ML estimates (not simulated directly):

compound & symmetry & functional & predicted energy difference ΔE (absorption onset minus band gap) [eV] \\
\hline
PdLi$_2$Cl$_4$ & #130 & ML-r2SCAN shifted to the HSE06 gap & 0.623 \\
K$_3$CsI$_4$ & #65 & ML-r2SCAN+rVV10 shifted to the HSE06 gap & 0.042 \\
C$_{14}$H$_{11}$N$_2$GdO$_{11}$ & #2 & ML-r2SCAN+rVV10 shifted to the HSE06 gap & 0.072 \\
SrPbCl4 & C2/m & ML-r2SCAN shifted to the HSE06 gap+SOC & 0.152 \\
Na2UPuN4 & I-4m2 & ML-r2SCAN shifted to the HSE06 gap & 0.161 \\
Fe$_2$Ca$_{11}$O$_{14}$ & #164 & ML-r2SCAN+U shifted to the HSE06 gap & 0.265 \\
MoNa$_2$S$_3$ & #2 & ML-r2SCAN+rVV10 shifted to the HSE06 gap & 0.086 \\
C12H34Br2N4O2P2Pt & P-1 & ML-r2SCAN+rVV10 shifted to the HSE06 gap & 0.102 \\
Y4ZnS7 & Cm & ML-r2SCAN shifted to the HSE06 gap & 0.862 \\
Se2F2 & P4/n & ML-r2SCAN+rVV10 shifted to the HSE06 gap & 0.202 \\
Ba$_{16}$O$_{15}$S & #229 & ML-r2SCAN shifted to the HSE06 gap & 0.172 \\
SrH$_2$P$_2$O$_7$ & #15 & ML-r2SCAN shifted to the HSE06 gap & 0.703 \\